Surrogate-model predictions

MnPd(001)/Ir3Ge7(100) by ML-predicted r2SCAN+rVV10 -> W_sep 3.1 J/m2
P63/mmc Er(0001) on Fm-3m K2PtCl6(111) by ML-predicted r2SCAN+rVV10 (remark: this method failed a lab check: work of separation) -> W_sep 2.3 J/m2
FeAs2(010)/Sr2Sn(100) by ML-predicted r2SCAN+rVV10 -> W_sep 1.3 J/m2
Pt2Si(101)/ThTe(110) by ML-predicted r2SCAN+rVV10 -> W_sep 2.6 J/m2
P-3m1 CaZn2P2(0001) on Fm-3m LiF(100) by ML-predicted r2SCAN+rVV10 -> W_sep 0.4 J/m2
CoGe(100)/Cr5B3(101) by ML-predicted r2SCAN+rVV10 -> W_sep 4.3 J/m2
TaSi2(10-10)/W5Si3(100) by ML-predicted r2SCAN+rVV10 -> W_sep 3.4 J/m2
P63/mmc ZrNi3(10-10) on I-42d SiO2(101) by ML-predicted r2SCAN+rVV10 (remark: this method failed a lab check: work of separation) -> W_sep 2.6 J/m2
Ta2GaC(0001)/Li2Te(110) by ML-predicted r2SCAN+rVV10 (remark: this method failed a lab check: work of separation) -> W_sep 1.5 J/m2
HoTl(111)/AlF3(0001) by ML-predicted r2SCAN+rVV10 (remark: this method failed a lab check: work of separation) -> W_sep 1.6 J/m2
P6/mmm LaZn5(11-21) on Fm-3m Ag(110) by ML-predicted r2SCAN+rVV10 -> W_sep 2.1 J/m2
ZrSi(001)/LaSb5O12(10-14) by ML-predicted r2SCAN+rVV10 (remark: this method failed a lab check: work of separation) -> W_sep 2.5 J/m2
V(110) on GaPO4(01−12) (berlinite structure) by ML-predicted r2SCAN+rVV10 (remark: this method failed a lab check: a work of adhesion's change between two substrates) -> W_sep 2.4 J/m2
P4/nmm Ba2OTe(001) on Fm-3m KH(100) by ML-predicted r2SCAN+rVV10 -> W_sep 0.2 J/m2
Fddd TiSi2(010) on Pm-3m VTc(110) by ML-predicted r2SCAN+rVV10 -> W_sep 4.3 J/m2
YRh2(111)/TmTl(111) by ML-predicted r2SCAN+rVV10 -> W_sep 3.5 J/m2